Li2MgBr4 (Cmmm), Sb on Br's site, in the growth that favours it most | ML-r²SCAN with HSE06 band edges (remark: further charges may be stable) | formation energy ΔEf with the Fermi level at the center of the bandgap 2.10 eV
HfS2 (P-3m1), Al on Hf's site | ML-HSE06 (remark: further charges may be stable) | acceptor level (0/-) above Ev 0.15 eV
bixbyite-structured Y2O3(110) covered by W(110) | ML-r²SCAN+rVV10 with HSE06 band edges | n-type Schottky barrier 1.78 eV
Ti6TaPd9 (#69) | ML-r2SCAN | modulus of rigidity (G) 51 GPa
Ti2CuC (#63) | ML-r2SCAN | enthalpy of formation -0.55 eV atom⁻¹
LaCaPdAg (Amm2) | ML-r2SCAN | predicted band gap Eg 0.00 eV
Y3Cu3Al8 (#71) | ML-r2SCAN | unscreened plasma frequency 3.16 eV
Mg2Ge3O8 (P4332) | ML-r2SCAN | high-frequency dielectric constant 3.23
FeSiB (Pnnm), (010) surface | ML-r2SCAN | vacuum work function 4.80 eV
Mg9In2Ag2GeAu (I-4) | ML-r2SCAN | modulus of rigidity (G) 22.8 GPa
non-crystalline Ta0.49Ga0.28Hf0.23O2.105 | ML-r2SCAN (remark: a learned potential made the glass) | dielectric constant κ (static) 15.7
CaIn2P2 (P31m), O on P's site, in the growth that favours it most | ML-r²SCAN+rVV10 with HSE06 band edges (remark: further charges may be stable) | formation energy ΔEf with the Fermi level at the center of the bandgap 1.93 eV